# Surrogate-model predictions

## K2PbH8 in #12
ML-r²SCAN results
formation energy from the elements: -0.11 eV atom⁻¹

## Cs2GaAsO4 in #11
ML-r²SCAN results
formation energy from the elements: -1.83 eV atom⁻¹

## BaAu3InTe4 in #12
ML-r²SCAN results
formation energy from the elements: -0.60 eV atom⁻¹

## SrNbF8 in #65
ML-r2SCAN+rVV10 results
formation energy from the elements: -3.29 eV atom⁻¹